# Values estimated by a neural network for materials that may not exist

Q: What does ML-r2SCAN give for Y5Rh2In (I4/mcm)?
A: The bulk modulus is 65 GPa.

Q: What does ML-r2SCAN give for the (0 0 1) surface of Hf-Zr-Bi compound HfZr2Bi3 (Cmcm)?
A: The adsorption energy of N by r2SCAN is -2.53 eV.

Q: What does ML-r2SCAN+rVV10 with HSE06 band edges give for orthorhombic MgGeN2(100) grown on orthorhombic Ag5SbS4(010)?
A: The valence offset (film less substrate) is -1.36 eV.

Q: What does ML-r2SCAN with HSE06 band edges give for the Cl_{O} defect in Sr6CaHf(BO3)6 (R-3) (defect formation energy minimized over growth conditions) (remark: further charges may be stable)?
A: The formation energy with Fermi level in mid gap is 1.71 eV.

Task: estimate the ML model of a dielectric-dependent hybrid + spin-orbit coupling result for the LaxBi1−xLuO3 (x = 0.5)/LaScO3 heterojunction on K0.5Ag0.5TaO3(001) (remark: this method failed a lab check).
Answer: electron barrier from the first layer into the second 1.38 eV

Task: estimate the ML-r2SCAN+rVV10 result for amorphous Ge48Sb3Se27Te22 (remark: a learned potential made the glass).
Answer: density 5.17 g/cm³

Q: What does ML-r2SCAN give for an isolated Co solute atom in omega-Hf?
A: The heat of solution from its element is 0.99 eV.

Task: estimate the ML-r2SCAN result for the O impurity in Ta at T = 900 K.
Answer: free energy of segregation to grain boundaries -1.31 eV

Q: What does ML-r2SCAN give for amorphous SiO2/HfO2 with a mixed-oxide dipole layer (75% Mo, 25% Ca) (remark: a learned potential made the glass; this method failed a lab check; the HfO2 is largely crystalline)?
A: The threshold shift is -0.419 V.

Task: estimate the ML model of the study of a defect (r2SCAN, against HSE06's band edges) result for the W_{Sb} defect in GaSb3O6 (P-1) (remark: further charges may be stable).
Answer: defect's formation energy in mid-gap, under the growth that favours it 2.63 eV

Task: estimate the ML-r2SCAN+rVV10 with HSE06 band edges result for interstitial In in In3NbTe4 (P-43m) (remark: further charges may be stable).
Answer: transition level above valence band (+1/0) 1.10 eV

Q: What does ML-r2SCAN give for the (0001) surface of Hf3Cu2In3 (P63/mcm)?
A: The work function is 4.02 eV.